| Compound | Symmetry | Theory | Abbe number |
|---|---|---|---|
| monoclinic Cs2W5O16 | C2/c | ML-r²SCAN shifted to the HSE06 gap | 22 |